Surrogate-model predictions

Crystal & Functional & Remark & Work of separation [J/m²] \\
\hline
Pr(0001)/RbO(011) stack & ML-estimated r2SCAN+rVV10 & this method failed a lab check: work of separation & 0.4 \\
P63/mmc Os(0001) on F-43m AlAs(100) & ML-estimated r2SCAN+rVV10 & this method failed a lab check: work of separation & 3 \\
Nb$_{4}$AlC$_{3}$(0001)/ZrH$_{2}$(101) stack & ML-estimated r2SCAN+rVV10 & - & 3 \\
I41/a SrMoO4(001) on F-43m BeSe(100) & ML-estimated r2SCAN+rVV10 & - & 1.2 \\
Ni(100)/Y$_{2}$BiO$_{2}$(103) stack & ML-estimated r2SCAN+rVV10 & - & 2.2 \\
Au(100)/AuSn(0001) stack & ML-estimated r2SCAN+rVV10 & - & 2 \\
Pnma LaLuO3(100) on R-3m RbErO2(0001) & ML-estimated r2SCAN+rVV10 & - & 0.3 \\
Sr$_{3}$BiN(110)/CuCl(110) stack & ML-estimated r2SCAN+rVV10 & - & 1.1 \\
Nb(110)/LaInO$_{3}$(001) stack & ML-estimated r2SCAN+rVV10 & this method failed a lab check: work of separation & 3.5 \\
CsAgO(110)/cubic HfO$_{2}$(111) stack & ML-estimated r2SCAN+rVV10 & - & 0.4 \\
LaAsTe(001)/Ba$_{2}$Bi$_{2}$O$_{5}$(100) stack & ML-estimated r2SCAN+rVV10 & - & 1.3 \\
WB(001)/Ti$_{2}$AlC(0001) stack & ML-estimated r2SCAN+rVV10 & - & 5.4 \\
P4/mmm NbRu(101) on P21/c Co2Al9(001) & ML-estimated r2SCAN+rVV10 & - & 4 \\
TiTc(110)/hexagonal CdSe(10$\bar{1}$0) stack & ML-estimated r2SCAN+rVV10 & this method failed a lab check: work of separation & 1.8 \\
Na$_{2}$PtO$_{2}$(011)/SnF$_{3}$(111) stack & ML-estimated r2SCAN+rVV10 & - & 1.2 \\
hexagonal MoTe$_{2}$(0001)/Ge$_{2}$Sb$_{2}$Te$_{5}$(0001) stack & ML-estimated r2SCAN+rVV10 & - & 0.3 \\
Ta$_{4}$N$_{5}$(001)/YPd$_{3}$(111) stack & ML-estimated r2SCAN+rVV10 & - & 2.5 \\
Im-3m Mo(100) on Cmcm BaPd(010) & ML-estimated r2SCAN+rVV10 & - & 2.1 \\
Ir(001)/N-terminated ε-TaN-type TaN(11$\bar{2}$1) & ML-estimated r2SCAN+rVV10 & this method has passed no lab check, and failed one on pairs that react & 4.1 \\
NbRh$_{3}$(110)/Ga$_{2}$Se$_{3}$(010) stack & ML-estimated r2SCAN+rVV10 & this method failed a lab check: work of separation & 2.8 \\
LaSn$_{3}$(110)/CoSi$_{2}$(111) stack & ML-estimated r2SCAN+rVV10 & - & 2 \\
P213 CoSi(110) on Fd-3m NdPt2(110) & ML-estimated r2SCAN+rVV10 & - & 3.2 \\
Ta$_{2}$B(001)/Pd(111) stack & ML-estimated r2SCAN+rVV10 & - & 5.4 \\
Cr(110)/PdCoO$_{2}$(01$\bar{1}$2) & ML-estimated r2SCAN+rVV10 & this method has passed no lab check, and failed one on pairs that react & 3.5 \\